{"formula": "Ti", "sg": "P63/mmc", "case": "dilute Rh solute", "xc": "ML-r²SCAN", "ΔH_sol (elemental solute reference) [eV]": -0.89}
{"formula": "La₃AgSiS₇", "sg": "No. 173", "xc": "ML-r2SCAN+rVV10, without spin-orbit coupling, over all directions", "electron effective mass m* [m0]": 1.08}